Machine-learning estimates, not calculations

ML-r2SCAN+rVV10 run on I4/mmm Pa(110) on P63/mmc MoSe2(0001) (remark: this method failed a lab check: work of separation) finished: work of separation = 1.83 J m-2
ML-r2SCAN+rVV10 run on Cmcm Fe3Al2Si4(010) on Pm-3m PdCu3(110) finished: work of separation = 4.02 J m-2
ML-r2SCAN+rVV10 run on Na3Sb(0001) with a cubic TaN(100) overlayer (remark: this method failed a lab check: work of separation) finished: work of separation = 0.64 J m-2
ML-r2SCAN+rVV10 run on TiS3(001) with a TiAl3(001) overlayer (remark: this method failed a lab check: work of separation) finished: work of separation = 2.03 J m-2
ML-r2SCAN+rVV10 run on SrVO3(110) covered by Li(110) (remark: this method has passed no lab check, and failed one on pairs that react) finished: work of separation = 1.77 J m-2
ML-r2SCAN+rVV10 run on Hf2Ge(211) with a ZrSi2(021) overlayer finished: work of separation = 3.13 J m-2
ML-r2SCAN+rVV10 run on I41/amd Mo2N(100) on Cmcm LaRh(001) finished: work of separation = 2.72 J m-2
ML-r2SCAN+rVV10 run on P63/mmc TiSe(10-10) on P6/mmm YCu5(10-10) finished: work of separation = 1.68 J m-2